Estimated by a model fitted to DFT

surrogate r²SCAN+rVV10 gives an YZn(100)/TaC(100) junction a W_sep of 2.67 J m⁻².